nitrogen (N) in Fd3̄m, temperature: 300 K / ML-r2SCAN / isotope-pure lattice thermal conductivity (LTC): 34 W m-1 K-1
P-4m2 AlInAs2(001) [zincblende (100)] on P42/mnm MgF2(110) / ML-r2SCAN+rVV10 with HSE06 band edges / valence-band offset (film minus the substrate): 6.68 eV
cesium aluminate (CsAlO₂) in P2₁/m / ML-r2SCAN+rVV10 / rigidity modulus: 26.2 GPa
Fe1 Li1 O4 Pt1 in Pnma, (010) face / ML-r2SCAN / ionization potential (IP): 5.39 eV
amorphous arsenic-selenium-sulfur (10 at.% As, 81 at.% Se and 9 at.% S) / ML-r2SCAN+D3 (remark: a learned potential made the glass) / predicted electronic band gap ignoring tail states: 1.65 eV
Pt dissolved in Al at 900 K / ML-r2SCAN / grain-boundary segregation free energy ΔG_seg: -0.55 eV
BeTe (110) contacted by Ti₃Pt₅ / ML-r2SCAN with HSE06 band edges (remark: this method failed a lab check) / barrier height Φ_Bn: 1.77 eV
Sc₃Pt/HfSiO₄ gate stack / ML-r2SCAN (remark: a learned potential made the glass) / work of separation W_sep without relaxation: 3.04 J/m2
Ge2 N2 Sr3 in P2₁/m / ML-r2SCAN / K_0: 55 GPa
B1 Ga1 Na2 S4 in I4̄, neutral B monovacancy, B-rich conditions / ML-r2SCAN / ΔE_f: 3.57 eV
La8 N1 Na7 S14 in Cm / ML-r2SCAN / clamped-ion permittivity ε_∞ computed with the r2SCAN functional: 5.09
Hg₀.₆₂₅Zn₀.₃₁₂₅Mg₀.₀₆₂₅Te–CdTe heterointerface, coherently strained to (001)-oriented CdTe / ML-HSE06+SOC (remark: this method failed a lab check) / valence-band offset (first layer minus the second layer): 0.33 eV
Pm-3m NiAl(110) on Cmcm CaSO4(001) / ML-r2SCAN+rVV10 with HSE06 band edges (remark: this method failed a lab check) / barrier height Φ_Bn: 3.74 eV
K1 Lu1 O12 V4 in P2₁ / ML-HSE06 / optical permittivity ε_opt: 3.36
Ag1 Se3 Sn1 Y1 in P3m1 / ML-r2SCAN / average electron effective mass: 0.65 m_e
C4H3BrClP3 in P21/c / ML-r2SCAN+rVV10 / hole mass: 4.7 m_e